Predictions of a model fitted to DFT for real and hypothetical materials (not calculations).

According to ML-r2SCAN+rVV10 with HSE06 band edges, TaN(110)/ML ZrS$_{2}$ (remark: this method failed a lab check) has an electron barrier of 0.40 eV.